Surrogate-model predictions

Within ML-estimated r2SCAN+rVV10, D03 LaMg3(111) with a hexagonal Ho(0001) overlayer is found to have a work of separation of 2.16 J m-2.
Within ML-estimated r2SCAN+rVV10, monoclinic ScAl3N4(010) [wurtzite (11-20)] with a hexagonal K3As(0001) overlayer is found to have a work of separation of 0.79 J m-2.